Q: What does ML-r²SCAN give for monoclinic Pd2S4Te (010) (P2_1/m) (from the bulk band edges)?
A: The ionisation energy is 5.53 eV.

Q: What does ML-r²SCAN give for the WN–AlN(000-1) interface?
A: The specific interfacial energy is -0.14 J/m2.